Estimated by a model fitted to DFT

Compound, Symmetry, System, Method, Remark, Result
diamond cubic Si, Fd-3m, "C on Si's site next to interstitial vanadium (V, which isn't a vacancy)", estimated HSE06, -, "pairing energy (C_Si[0] + vanadium_i[0] → (C_Si–vanadium_i)[0], energy released on pairing) 0.26 eV"
cubic BN, -, complex of an Al_B substitution and a nickel interstitial, ML-estimated HSE06, -, complex binding energy with E_F at the valence band's top 0.14 eV
baddeleyite-type HfO2, -, I on O's site next to interstitial N, ML-predicted HSE06, -, "energy lowering upon pairing, I_O(+1) + N_i(+2) → I_O–N_i(+3) -0.12 eV"
zinc-blende GaAs, F-43m, Nb_Ga-Cl_i complex, surrogate HSE06, shallow levels aren't counted, E(+1/0) − E_VBM 0.74 eV
InGaZnO4, P2/m, "magnesium replacing an indium atom next to phosphorus at an oxygen site, an ordered alloy", ML-estimated HSE06, -, pair binding energy (Mg_In(0) + P_O(+5) → Mg_In–P_O(+5)) 2.12 eV
beta-Ga2O3, C2/m, complex of the Y-on-Ga substitution and Y occupying one Ga site at nearest-neighbour separation, estimated HSE06, -, binding energy (positive if they attract) (Y_Ga(0) + Y_Ga(0) → Y_Ga–Y_Ga(0)) -0.02 eV
wurtzite BeO, -, first-neighbour pair formed by the Se-on-O substitution and the Ca_Be substitutional defect, ML-HSE06, shallow levels aren't counted, ε(+3/+2) above the valence band maximum 0.15 eV
diamond-cubic Ge, Fd-3m, single O interstitial and a single Li interstitial side by side, surrogate HSE06, -, binding energy when E_F lies at the conduction band's bottom 0.38 eV
β-Si3N4, -, As_N-B_Si pair, estimated HSE06, -, binding energy for E_F pinned at mid-gap 0.8 eV
3C-SiC, -, Cr at an interstitial site with the Al-on-Si substitution as its nearest neighbour, ML-HSE06, shallow levels aren't counted, transition level above valence band (+1/0) 1.56 eV
ceria (CeO2), Fm-3m, Sr on Ce's site next to Zn on Ce's site, estimated HSE06, -, binding energy for Sr_Ce(0) + Zn_Ce(+1) → Sr_Ce–Zn_Ce(+1) 1.15 eV
wurtzite AlN, P63mc, nearest-neighbor pair of a Mg_Al substitution and chlorine in place of one nitrogen atom, ML-HSE06, -, binding energy with pair and constituents neutral 5.16 eV
rutile SnO2, P42/mnm, nearest-neighbor pair of lithium on the tin site and boron substituting for tin, surrogate HSE06, shallow levels aren't counted, E(-1/-2) − E_VBM 1.53 eV
"hafnon, HfSiO4", -, first-neighbour pair formed by the Hf interstitial and a single Mg atom replacing Hf, surrogate HSE06, shallow levels aren't counted, ε(+1/0) referenced to the valence band edge 4.76 eV
α-quartz SiO2, P3221, Se atom occupying an O site beside Mg in place of one Si atom, estimated HSE06, shallow levels aren't counted, energy of the +2/+1 transition below the conduction band bottom 5.91 eV
ZnS, F-43m, "Ag_int with charge +2, zinc-blende", ML-estimated r2SCAN, -, long-range migration barrier 0.48 eV
Cu2O, -, "interstitial Pt atom in charge state +2, cuprite", surrogate r2SCAN, -, migration enthalpy 0.98 eV
HfZrO4, Pc, "W-on-Zr substitution with Ge at a site normally held by Hf as its nearest neighbour, an ordered alloy", estimated HSE06, -, association energy for Ge_Hf(+1) + W_Zr(+2) → Ge_Hf–W_Zr(+3) 0.13 eV
YF3, Pnma, "interstitial Ge diffusion, orthorhombic, charge +2", ML-predicted r2SCAN, -, migration barrier 1.38 eV
"SiGe, ordered as zinc blende (the real alloy is random)", -, first-neighbour pair formed by an interstitial Li atom and a vacant Ge site, ML-HSE06, -, binding energy with the Fermi level at the valence band's top 0.61 eV
rutile TiO2, -, Ca_Ti substitution paired with a Si_O substitution, estimated HSE06, -, binding energy of the pair in charge state 0 0.56 eV
ZrSiO4, I41/amd, "Pd migration by the interstitial mechanism, zircon-type, charge 0", estimated r2SCAN, -, kinetic barrier to long-range diffusion 0.14 eV
zinc-blende BAs, -, Ni substituting for B and an interstitial H atom side by side, estimated HSE06, shallow levels aren't counted, "0/-1 level, VBM-referenced 1.38 eV"
WSe2, P63/mmc, "interstitial Mo atoms, q = +1, bulk 2H", ML-predicted HSE06, -, energy barrier for diffusion (excluding formation) 1.48 eV
rhombohedral perovskite LaAlO3, -, single P atom replacing La in the first coordination shell of Si at a site normally held by O, surrogate HSE06, shallow levels aren't counted, ε(+6/+4) measured down from the conduction band edge 3.24 eV
YOF, R-3m, "interstitial W diffusion, rhombohedral, charge +2", ML-estimated r2SCAN, -, migration barrier 1.68 eV
wurtzite ZnO, P63mc, complex of a single C interstitial and Cu occupying one Zn site at nearest-neighbour separation, ML-estimated HSE06, -, binding energy of the pair in charge state +1 0.83 eV
MgO, Fm-3m, "interstitial Mn atom [+1], rock-salt", ML-predicted HSE06, -, kinetic barrier to long-range diffusion 0.4 eV
C, Fd-3m, "Cr_i in the 0 charge state, diamond-cubic", ML-HSE06, -, rate-limiting migration barrier 2.95 eV
monoclinic ZrO2, -, Ga_O substitutional defect in the first coordination shell of Ca substituting for Zr, ML-estimated HSE06, -, binding energy of the complex formed via Ca_Zr(-2) + Ga_O(+1) → Ca_Zr–Ga_O(-1) 1.07 eV
fluorite CaF2, -, first-neighbour pair formed by the Ga-on-Ca substitution and one La atom in place of a host Ca atom, ML-estimated HSE06, -, binding energy (positive if they attract) (Ga_Ca(-2) + La_Ca(0) → Ga_Ca–La_Ca(-2)) 1.37 eV
CuAu-type InGaAs2, -, "Fe_Ga-La_Ga complex, an ordered alloy", ML-estimated HSE06, -, binding energy evaluated at the valence band's top 0.09 eV